# Machine-learning estimates (not calculations)

With ML-HSE06 hybrid DFT, we obtain for KP2IO8 (P222_1) an estimated band gap of 4.20 eV.
Calculations on hydrogen at an interstitial site in Cd2Ga6S11 (C2) (in the growth that favours it most) with ML-r2SCAN with HSE06 band edges (remark: further charges may be stable) yield a formation energy with Fermi level in mid gap of 0.95 eV.
Calculations on the (211) surface of GdMoB4 (Pbam) with ML-r2SCAN meta-GGA yield an adsorption energy of H2O by r2SCAN of -1.23 eV.
With an ML model of a dielectric-dependent hybrid with spin–orbit coupling, we obtain for the Ag0.5K0.5TaO3/Ba0.5Sr0.5Hf0.25Ti0.75O3 interface (substrate: SrTiO3(001)) (remark: this method failed a lab check) an electron barrier from the first layer into the second of -0.14 eV.